Rough figures, taken from calculations and perturbed at random

approximate DFT-HSE06 run on monoclinic hafnia (P2_1/c), In–Ti complex (In_Hf–Ti_Hf) finished: E(0/-) - E_VBM = 0.78 eV